Estimates, from a fitted model

For each compound: ML-estimated band gap [eV]; ML-estimated total thermal conductivity [W/(cm K)]
Cu2GeTe2.38S0.62 is 0.51 0.0143
Cl6FeK2Na is 2.2 0.0134
Ag2CdGeS3.66Se0.34 is 2.1 0.00481
Sm0.96Y0.04O1.4H0.2 is 4.4 0.0167
CaMg3Ti0.04C3.96O12 is 5.5 0.0426
As6Si2Sr5 is 1.2 0.0152
orthorhombic La2O4Sr (space group #62) is 5.0 0.0191
In4PbTe3 is 0.31 0.079
CsOPrSe is 3.2 0.0140
SnV2O6F2 is 2.8 0.0301
AsO4Sc is 5.6 0.093
KO8PrW2 is 4.2 0.0254
C0.05Si0.95 is 1.0 0.357
Ba4Bi3ClO8 is 3.1 0.0109
DyFe2GdO6 is 2.0 0.0376
NbO7RbTe2 is 3.7 0.0112
hexagonal Al0.79Ga0.21N (space group #186) is 5.3 0.310
Cu0.85Ag0.15AlBr4 is 4.3 0.0062
Bi14Ni5O26 is 2.4 0.0164
DySi66 is 0.9 0.310
Ca3Si0.27Ge0.73O is 0.8 0.0137
Nd8Sb2Se15 is 1.3 0.0073
Rb4SnTe3 is 2.0 0.0070
SrGe0.86Y0.14O2.975 is 5.0 0.0222
MoSe0.3S1.7 is 1.8 0.388
Ca3O8ReSe3 is 2.9 0.0180
Ag8Se6Si is 1.1 0.00247
CaB5.7P0.3 is 1.3 0.193
CsInSe3 (space group P21/c) is 2.0 0.0051
KLi2S5SrV is 2.1 0.0121
NiRbS3Zr is 0.9 0.0121
CeKSSe is 2.3 0.0175